Surrogate-model predictions

When a film of CoSi₂(111) on ScGe(010) is calculated with estimated r2SCAN+rVV10, the work of separation is 2.23 J/m^2.
We ran estimated r2SCAN+rVV10 on a film of Bi₂O₂Te(112) on Sr₃P₂O₈(01-12) and found that its work of separation is 1.24 J/m^2.
When P6322 BaAl2O4(0001) on C2/c CaGa4O7(20-1) is calculated with estimated r2SCAN+rVV10, the work of separation is 1.85 J/m^2.
We ran estimated r2SCAN+rVV10 on a film of NdHg(100) on YNiSb(110) (remark: this method failed a lab check: work of separation) and found that its work of separation is 2.17 J/m^2.
We ran estimated r2SCAN+rVV10 on a film of Ti₃AlC(100) on BaNb₄O₆(001) and found that its work of separation is 3.63 J/m^2.
We ran estimated r2SCAN+rVV10 on Fm-3m K2Pt(110) on Fm-3m PbF2(110) and found that its work of separation is 0.8 J/m^2.
We ran estimated r2SCAN+rVV10 on a film of CaCN₂(11-20) on orthorhombic CaSnO₃(010) and found that its work of separation is 1.28 J/m^2.
We ran estimated r2SCAN+rVV10 on a film of FeSn(20-21) on Nb₂C(100) and found that its work of separation is 2.58 J/m^2.